Predictions of a model fitted to DFT for real and hypothetical materials (not first-principles results):

When Ir₂SSi₂ [I4/mmm, No. 139] is calculated with ML-DFT (r2SCAN), the predicted electronic band gap is 0.00 eV.
We ran ML-DFT (r2SCAN) on CrSiTi [P4/nmm, No. 129] and found that its bulk modulus K is 133 GPa.
We ran ML-DFT (r2SCAN) on Ru₄Sc₃V(201) [P4/mmm, No. 123] and found that its E_vac − EF is 3.69 eV.
We ran ML-r2SCAN+rVV10 on the interface between CuAu(101) and barium fluoride (111) (remark: this method failed a lab check) and found that its reversible work per unit area to separate the interface into two free surfaces is 0.48 J/m^2.